Estimated by a model fitted to DFT

surrogate r2SCAN+rVV10 predicts that P42/mnm IrO2(100) grown on Pnma SrCaGe(100) (remark: this method failed a lab check: work of separation) has a work of separation W_sep of 2.83 J/m².

surrogate r2SCAN+rVV10 predicts that P63/mmc TaS2(0001) grown on Pnnm FeP2(001) (remark: this method failed a lab check: work of separation) has a work of separation W_sep of 1.5 J/m².

surrogate r2SCAN+rVV10 gives P4/nmm TaMoN(001) on R-3m RbLaS2(10-14) (remark: this method failed a lab check: work of separation) a work of separation W_sep of 0.91 J/m².

surrogate r2SCAN+rVV10 predicts that P4/mbm Hf3Ge2(110) grown on P63/mmc Tm(10-10) has a work of separation W_sep of 3.23 J/m².

surrogate r2SCAN+rVV10 gives Fm-3m Fe3Al(100) on P63/mmc PtSb(10-10) a work of separation W_sep of 2.85 J/m².

surrogate r2SCAN+rVV10 predicts that Pbcn W2C(010) grown on P-421m BaTe3(100) (remark: this method failed a lab check: work of separation) has a work of separation W_sep of 2.46 J/m².

surrogate r2SCAN+rVV10 gives F-43m BAs(110) on Ia-3 La2O3(110) a work of separation W_sep of 0.76 J/m².

surrogate r2SCAN+rVV10 gives Im-3m Ir3Ge7(110) grown on Fm-3m Ni(110) a work of separation W_sep of 3.59 J/m².